Estimates, from a fitted model

As discussed, the ML-estimated a-axis lattice constant of rhombohedral B4Fe3O12Y (R32, No. 155) is 1.005 nm.
As discussed, the ML-estimated fundamental gap of SnWS0.32O3.68 is 1.72 electron volts.
As discussed, the ML-estimated fundamental gap of sodium silver tin selenide (NaAgSnSe3) is 3.34 electron volts.
As discussed, the ML-estimated enthalpy of formation of V2B5 is -0.77 eV/atom.
As discussed, the ML-estimated fundamental gap of Cd8In2FeTe6Se6 is 1.23 electron volts.
As discussed, the ML-estimated room-temperature thermal conductivity of MgS0.9O0.1 (space group F-43m) is 1.4 W/(m K).
As discussed, the ML-estimated room-temperature thermal conductivity of thallium niobium sulfide (TlNbS3) is 0.9 W/(m K).
As discussed, the ML-estimated fundamental gap of rubidium dysprosium silver selenide (RbDy2Ag3Se5) is 1.79 electron volts.
As discussed, the ML-estimated bulk modulus of niobium titanium hydride (Nb0.5Ti0.5H1.5) is 150 GPa.
As discussed, the ML-estimated modulus of elasticity of Ba6Yb2Si3Sn2O19 is 152 GPa.
As discussed, the ML-estimated atomic volume of Li2H2C7O6 is 10.84 Å³/atom.
As discussed, the ML-estimated atomic volume of manganese chromium niobium oxide (Mn2CrNbO6) is 10.92 Å³/atom.
As discussed, the ML-estimated hardness of titanium vanadium carbide (Ti0.39V0.61C) is 31.9 GPa.
As discussed, the ML-estimated a-axis lattice constant of tetragonal CeFeSbO (P4/nmm, No. 129) is 0.3258 nm.
As discussed, the ML-estimated fundamental gap of silver cadmium telluride (Ag6CdTe4) is 0.13 electron volts.
As discussed, the ML-estimated enthalpy of formation of zinc gallium oxide (Zn3Ga8O15) is -2.19 eV/atom.